amorphous Pb-Ge-S (26 at.% Ge and 18 at.% S, balance Pb) was studied in ML-r²SCAN+rVV10 (remark: a learned potential made the glass), where its formation energy per atom equals -0.10 eV per atom.
Within ML-DFT-r2SCAN, amorphous tantalum aluminum hafnium oxide (Ta0.35Al0.33Hf0.32O2.01) (remark: a learned potential made the glass) is found to have a static k value of 15.0.
Within ML-DFT-r2SCAN, the (10-11) hexagonal HfTiCSb surface (P-6m2) is found to have a work function of 3.97 eV.
Dy2W3O12 (Ia-3d) was studied in ML-PBE0, where its low-frequency dielectric constant equals 6.38.